Estimated by a model fitted to DFT

ML-predicted HSE06 gives Si on O's site next to interstitial H in monoclinic HfO2 (remark: shallow levels aren't counted) a +5/+3 level, VBM-referenced of 2.2 eV.